ML estimates for known or invented materials

Calculations on ScSi(010) on a zinc-blende BN(110) substrate with ML-r2SCAN+rVV10 (remark: this method failed a lab check) yield a work of separation of 1.20 J/m2.
With ML-r2SCAN+rVV10, we obtain for LiBr(110) on an In6WO12(11-20) substrate (remark: this method failed a lab check) a work of separation of 0.89 J/m2.
With ML-r2SCAN+rVV10, we obtain for CaNb2O6(100) on a RuSb2(010) substrate (remark: this method failed a lab check) a work of separation of 0.41 J/m2.
Calculations on P-3m1 MgBr2(0001) on P-43m Cu3TaS4(100), fit 2 with ML-r2SCAN+rVV10 (remark: this method failed a lab check) yield a work of separation of 0.38 J/m2.
With ML-r2SCAN+rVV10, we obtain for 4H SiC(10-10) on a ZnGeN2(100) substrate (remark: this method failed a lab check) a work of separation of 2.99 J/m2.
With ML-r2SCAN+rVV10, we obtain for LiTa3O8(010) on a Co2Si(100) substrate (remark: this method failed a lab check) a work of separation of 2.07 J/m2.
Calculations on P63mc InN(0001)A on P63/mmc CaIn2P2(0001) with ML-r2SCAN+rVV10 (remark: this method failed a lab check) yield a work of separation of 2.29 J/m2.
Calculations on BiOI(001) on a PtF4(010) substrate with ML-r2SCAN+rVV10 (remark: this method failed a lab check) yield a work of separation of 0.28 J/m2.
Calculations on NbGe2(10-10) on a Ba2HfS4(001) substrate with ML-r2SCAN+rVV10 (remark: this method failed a lab check) yield a work of separation of 1.14 J/m2.
Calculations on ScSi(001) on a Pt2B(10-10) substrate with ML-r2SCAN+rVV10 (remark: this method failed a lab check) yield a work of separation of 3.28 J/m2.
Calculations on AlN(11-20) on a Sb2Se3(100) substrate with ML-r2SCAN+rVV10 (remark: this method failed a lab check) yield a work of separation of 0.53 J/m2.
Calculations on NbFeSb(110) on a MgSe(100) substrate with ML-r2SCAN+rVV10 (remark: this method failed a lab check) yield a work of separation of 1.15 J/m2.
With ML-r2SCAN+rVV10, we obtain for Fm-3m ScS(100) on I4/mmm Ca4As2O(103) (remark: this method failed a lab check) a work of separation of 0.66 J/m2.
Calculations on NiSb2(010) on a NdN(100) substrate with ML-r2SCAN+rVV10 (remark: this method failed a lab check) yield a work of separation of 0.91 J/m2.
With ML-r2SCAN+rVV10, we obtain for Fe(110) on a Cs2PtC2(11-20) substrate (remark: this method failed a lab check) a work of separation of 1.15 J/m2.
With ML-r2SCAN+rVV10, we obtain for PtF4(100) on a BaZrO3(100) substrate (remark: this method failed a lab check) a work of separation of 1.37 J/m2.
With ML-r2SCAN+rVV10, we obtain for InTaO4(010) on a PtS(101) substrate (remark: this method failed a lab check) a work of separation of 0.99 J/m2.
Calculations on P63/mmc Er(0001) on Fm-3m MgO(100) with ML-r2SCAN+rVV10 (remark: this method failed a lab check) yield a work of separation of 1.00 J/m2.
Calculations on SiO2(101) (I-42d) on an InAs(110) substrate with ML-r2SCAN+rVV10 (remark: this method failed a lab check) yield a work of separation of 1.40 J/m2.
With ML-r2SCAN+rVV10, we obtain for MnPt(001) on a NiS(02-21) substrate (remark: this method failed a lab check) a work of separation of 2.85 J/m2.
With ML-r2SCAN+rVV10, we obtain for BaSnO3(110) on a BiInO3(010) substrate, fit 2 (remark: this method failed a lab check) a work of separation of 2.56 J/m2.
Calculations on P63mc MoN(11-20) on R-3 NiTiO3(0001) with ML-r2SCAN+rVV10 (remark: this method failed a lab check) yield a work of separation of 2.22 J/m2.
With ML-r2SCAN+rVV10, we obtain for KDyS2(10-14) on a CuBSe2(110) substrate (remark: this method failed a lab check) a work of separation of 0.42 J/m2.
With ML-r2SCAN+rVV10, we obtain for TiRu(110) on a rhombohedral Al2O3(01-12) substrate, fit 2 (remark: this method failed a lab check) a work of separation of 1.99 J/m2.
With ML-r2SCAN+rVV10, we obtain for LaYO3(110) on a WS2(0001) substrate (remark: this method failed a lab check) a work of separation of 0.38 J/m2.
With ML-r2SCAN+rVV10, we obtain for PbF2(110) on a CuInS2(110) substrate (remark: this method failed a lab check) a work of separation of 0.75 J/m2.
With ML-r2SCAN+rVV10, we obtain for Nb(110) on a HfN(100) substrate (remark: this method failed a lab check) a work of separation of 3.01 J/m2.
With ML-r2SCAN+rVV10, we obtain for GdGaO3(100) on a WC(11-20) substrate, fit 2 (remark: this method failed a lab check) a work of separation of 2.70 J/m2.
With ML-r2SCAN+rVV10, we obtain for Ti2AlN(10-10) on a GdTaO4(001) substrate (remark: this method failed a lab check) a work of separation of 1.20 J/m2.
With ML-r2SCAN+rVV10, we obtain for YScO3(100) on a zinc-blende BN(110) substrate (remark: this method failed a lab check) a work of separation of 1.95 J/m2.
With ML-r2SCAN+rVV10, we obtain for WC(10-10) on a ZrRu(111) substrate (remark: this method failed a lab check) a work of separation of 4.70 J/m2.
Calculations on monoclinic MoTe2(001) on a Ni3Sn4(100) substrate with ML-r2SCAN+rVV10 (remark: this method failed a lab check) yield a work of separation of 1.19 J/m2.